Properties predicted by machine learning for real and hypothetical materials (not calculations).

compound & symmetry & theory & mean electron mass [m_e] \\
\hline
CrMgAgO4F & C2/c & ML-r²SCAN+U & 4.0 \\
Cd2AsBr & Pmc21 & ML-r²SCAN+rVV10 & 0.137 \\